Surrogate-model predictions

formula, method, remark, work of interfacial separation [J/m²]
cubic V3Ge(100) on cubic MgCu2(100), ML-estimated r2SCAN+rVV10, -, 3.5
cubic HoTl(111) on orthorhombic SnS(100), ML-estimated r2SCAN+rVV10, this method failed a lab check: work of separation, 1.5